Neural-network predictions for possibly hypothetical materials (not calculations):

CuTi<sub>2</sub>Se<sub>4</sub> [Fd-3m]; ML-DFT-r2SCAN; formation enthalpy: -1.12 eV/atom